compound, space group, case, functional, result
Y-Ag compound Y4Ag, #63, -, ML-DFT-r2SCAN, ρ(300 K) 111 μΩ-cm
Ba2AuAg5S6 (barium gold silver sulfide), #12, "(001) face, from the bulk band edges", ML-DFT-r2SCAN, ionisation energy 4.63 eV